Approximate values: calculated results with some random noise added.

The binding energy of the complex (neutral defects, positive means attraction) that approximate HSE06 assigns to Ge on Zr's site next to Mg on Zr's site in monoclinic ZrO2 (P21/c) (remark: the host may rearrange around Ge_Zr–Mg_Zr(0)) is 0.38 eV.
Note on a substitutional tin impurity at the amorphous-Ti0.50Si0.50-on-Si contact (sample 11, atomic plane 1, Si site 1, first shell of 3 Ti and 3 Si): ΔSBH for electrons with approximate HSE06 with spin–orbit coupling is -0.07 eV.
If approximate r²SCAN with HSE06 band edges is used for a Ho/GaP(110) stack (remark: this method failed a lab check: a barrier's change between two contacts on one III–V crystal; this method failed a lab check: a barrier's change between two nitrides or other such compounds on Si or Ge; 4f levels left out), the resulting ΦBn is about 0.84 eV.
Approximate r2SCAN predicts the E_seg (relative to bulk In0.25Ga0.75As) for the In0.25Ga0.75As/GaAs(001) heterojunction with an interfacial S_As defect (1.56·10¹⁴ at./cm²) to be 0.0 eV.
In approximate r2SCAN, the diffusivity activation energy EA associated with Mo migration by the vacancy mechanism in Ni (Fm-3m, fcc, on Ni's site, paired with a vacancy of Ni) is about 2.62 eV.
Within the approximate HSE06 approximation, the (-4/-3) defect level above the top of the valence band for a vacant Si site complexed with interstitial O in β-Si3N4 (No. 176) (remark: v_Si–O_i(-4) may not be converged; v_Si–O_i can rearrange into a lower defect) takes the value about 3.5 eV.
The approximate HSE06 result for the binding energy of the complex (neutral defects, positive means attraction) of substitutional P on the Si site complexed with substitutional P on the Si site in zinc blende SiGe (No. 216, ordered alloy) (remark: P_Si–P_Si can rearrange into a lower defect; P_Si(+1) can rearrange into a lower defect) is about -0.2 eV.
If approximate HSE06 is used for N on O's site next to N on O's site in β-Ga2O3 (C2/m), the resulting (+2/+3) defect level above the top of the valence band is about 1.41 eV.
Result for N in place of Ge at the interface of GaAs on Ge(001) (1.55×10¹⁴ per cm²), approximate r2SCAN level, ΔE (substituting for Ge in Ge atomic layer 2, relative to the main interface site): -0.03 eV.
Checked the approximate HSE06 (-2/0) defect level above the top of the valence band for substitutional Al on the Ge site complexed with substitutional F on the O site in α-quartz GeO2 (No. 152) (remark: Al_Ge–F_O(-2) is lower with its parts further apart) and got 5.32 eV.
The energy change on moving the impurity from bulk germanium to the interface for a substitutional S impurity (Ge or Si site) at the Ge-on-Si(110) interface (0.8·10¹⁴ at./cm²), according to approximate r2SCAN, is 0.02 eV.
The short answer is that the approximate r²SCAN+rVV10 with HSE06 band edges conduction band step from SrMoO4 to MgGeN2 for MgGeN2(010) on top of SrMoO4(001) is 0.05 eV.
Density functional theory with approximate r2SCAN puts the relative solute energy in bulk Si0.5Ge0.5 (solute in bulk Si taken as zero) for phosphorus substituted for germanium or silicon at the interface of Si0.5Ge0.5 grown on Si(110) (1.19·10¹⁴ at./cm²) (remark: the alloy is an ordered stand-in) at about 0.0 eV.
Approximate r²SCAN+rVV10 with HSE06 band edges predicts the conduction band step from WTe2 to Cu2WS4 for Cu2WS4 on WTe2 to be -0.37 eV.
